ML estimates for known or invented materials (not first-principles results):

## InAlTiO5 (P21/c)
ML-r2SCAN results
volume: 12 Å³ per atom

## Na3PdH5 (P4/mbm)
ML-r2SCAN+D4 results
volume: 12 Å³ per atom

## KGaSi3O8 (P-1)
ML-r2SCAN+U+rVV10 results
volume: 14 Å³ per atom

## Co6O7 (C2/m)
ML-r2SCAN+U+rVV10 results
volume: 9.7 Å³ per atom